Estimates for ideal, clean interfaces

ML-estimated r2SCAN+rVV10 predicts that P63/mcm Hf5Si3(10-10) on R3m NiS(02-21) has a work of separation of 3.65 J/m².
ML-estimated r2SCAN+rVV10 gives Sm₂O₂Te(101) covered by Pt(110) (remark: this method failed a lab check: work of separation) a work of separation of 2.02 J/m².
ML-estimated r2SCAN+rVV10 gives YOF(011̄2) covered by MoSe₂(0001) a work of separation of 0.36 J/m².
ML-estimated r2SCAN+rVV10 gives Ag(111) covered by Mo₃Si(100) a work of separation of 2.58 J/m².